Estimates, from a fitted model

# ML-estimated band gap [eV]; ML-estimated formation energy [eV/atom]; ML-estimated total thermal conductivity [W/(m K)]
LiCa0.97Sr0.03F3 (Pm-3m), 11.44 -3.81 3.37
H3O2, 6.59 -0.90 3.37
KDyTe2, 2.28 -1.58 1.88
Se0.93S0.07, 1.92 0.02 1.04
Ca5Ta4O15 (P-3m1), 4.43 -3.30 1.95
Co0.95Mn0.05O, 2.89 -1.31 8.4
Bi0.46Sb1.54Se2.61S0.39, 0.97 -0.26 0.61
CsYbZnO3, 3.69 -2.58 2.49
Sr0.7Ca0.3FeO2, 1.81 -2.34 2.97
Cs4ZnSn2HgS8, 2.81 -1.02 0.52
CdSi2Ag2Se6, 2.16 -0.48 0.460
Ba0.95Mg0.05VO4 (C2/c), 3.01 -2.83 2.26
Fe11Si19, 0.68 -0.34 14.1
Tl3SiTe3, 1.09 -0.29 0.354
LiV0.9Nb0.1Se2, 0.70 -1.12 2.33
Al2Si0.75Ge0.25O5, 8.30 -3.26 7.0
FeGa2.08Al0.92, 0.32 -0.24 5.4
KScP2Se7, 1.82 -0.78 1.01
Li3Ca6BrO10 (R3m), 4.28 -2.63 2.46
Ba2BeCl2O2 (I4/mmm), 5.66 -2.99 1.48
Bi3B0.9Tb0.1TeO9, 2.79 -1.57 1.23
MgHBr3O9 (P2_1/c), 5.23 -0.48 1.40
Sm2Te2Se, 0.95 -1.79 1.22
Lu2Os2O7 pyrochlore, 0.39 -2.37 3.40